Surrogate-model predictions for materials that may not exist (not calculations).

Be6C2O3 in R-3c
functional: ML-DFT (r2SCAN)
average acoustic velocity: 7.23 km/s

CaLa3Rh2 in C2/m
functional: ML-DFT (r2SCAN)
average acoustic velocity: 1.71 km/s

Y3Np6Ni2PtAu in P3m1
functional: ML-DFT (r2SCAN)
average acoustic velocity: 1.89 km/s

SnGa2Fe in P-1, triclinic
functional: ML-DFT (r2SCAN)
average acoustic velocity: 2.40 km/s

Ni2ZnGa in Pmm2
functional: ML-DFT (r2SCAN)
average acoustic velocity: 2.72 km/s

CsNb4PoBr3F11 in P-1
functional: ML-r²SCAN+rVV10
average acoustic velocity: 1.77 km/s

Bi2HfRb3I2Cl11 in P21, monoclinic
functional: ML-r²SCAN+rVV10
average acoustic velocity: 1.47 km/s

Ga2V5Ti4Ta2C8 in P4/mmm, tetragonal
functional: ML-DFT (r2SCAN)
average acoustic velocity: 4.98 km/s

PtSc2Gd in Pnma, orthorhombic
functional: ML-DFT (r2SCAN)
average acoustic velocity: 2.04 km/s

V2Be2La2Ba5P2O20 in P-1, triclinic
functional: ML-DFT (r2SCAN)
average acoustic velocity: 3.07 km/s

Ta16B15 in Imm2, orthorhombic
functional: ML-DFT (r2SCAN)
average acoustic velocity: 4.28 km/s

SnCa3S4 in Pmm2, orthorhombic
functional: ML-DFT (r2SCAN)
average acoustic velocity: 3.64 km/s

In2Mg2Ba in I4/mmm, tetragonal
functional: ML-DFT (r2SCAN)
average acoustic velocity: 2.46 km/s

Pd8CuSb2 in Immm
functional: ML-DFT (r2SCAN)
average acoustic velocity: 2.25 km/s

Mn4Pt4Sr3 in Immm, orthorhombic
functional: ML-DFT (r2SCAN)
average acoustic velocity: 2.16 km/s

Ru2FeLa2Ca4Ba2 in P4/mmm, tetragonal
functional: ML-DFT (r2SCAN)
average acoustic velocity: 2.15 km/s